Machine-learning estimates, not calculations

ML-estimated r2SCAN+rVV10 gives Im-3m V(110) on Fm-3m NaI(100) (remark: this method failed a lab check: work of separation) a work of separation of 0.56 J/m².
ML-estimated r2SCAN+rVV10 gives SnO₂(110) (P4₂/mnm) deposited on GeS(100) (Pnma) a work of separation of 0.65 J/m².